A fitted model's guesses for real and hypothetical materials (not first-principles results):

Q: What does ML-r²SCAN with HSE06 band edges give for the interface between chromium monoboride and α-Ga2O3 (0001) (remark: this method failed a lab check)?
A: The φBn is 0.34 eV.

Q: What does ML-r²SCAN with HSE06 band edges give for ScNi2Ga on GaP(001) (remark: this method failed a lab check)?
A: The φBn is 0.88 eV.

Q: What does ML-r²SCAN with HSE06 band edges give for HfSn on GaN(000-1) (remark: this method failed a lab check)?
A: The φBn is 0.84 eV.

Task: estimate the ML-r²SCAN with HSE06 band edges result for the interface between CaAg and gallium nitride (10-10) (remark: this method failed a lab check).
Answer: φBn 1.09 eV

Q: What does ML-r²SCAN with HSE06 band edges give for the interface between platinum ditelluride and germanium (111) (remark: this method failed a lab check)?
A: The φBn is 0.58 eV.

Task: estimate the ML-r²SCAN with HSE06 band edges result for the interface between MgEr and diamond (111) (remark: this method failed a lab check; 4f levels left out).
Answer: φBn 4.24 eV

Q: What does ML-r²SCAN with HSE06 band edges give for the interface between gadolinium and aluminum nitride (0001) (remark: this method failed a lab check; 4f levels left out)?
A: The φBn is 1.97 eV.

Task: estimate the ML-r²SCAN with HSE06 band edges result for the interface between ZrNi and gallium antimonide (001) (remark: this method failed a lab check).
Answer: φBn 0.31 eV

Q: What does ML-r²SCAN with HSE06 band edges give for the interface between TaPd2 and zinc oxide (0001) (remark: this method failed a lab check)?
A: The φBn is -0.75 eV.

Q: What does ML-r²SCAN with HSE06 band edges give for RhAs on diamond(001) (remark: this method failed a lab check)?
A: The φBn is 4.43 eV.

Q: What does ML-r²SCAN with HSE06 band edges give for the interface between dimolybdenum boride and diamond (110) (remark: this method failed a lab check)?
A: The φBn is 4.25 eV.

Q: What does ML-r²SCAN with HSE06 band edges give for the interface between Nb2Se and InGaAs2 (001) (remark: this method failed a lab check)?
A: The φBn is -0.06 eV.